ML estimates for known or invented materials (not simulated directly)

Formula; Space group; Method; Predicted band gap [eV]
monoclinic K₂Mg₃O₄; C2/c; ML-HSE06 hybrid DFT; 4.61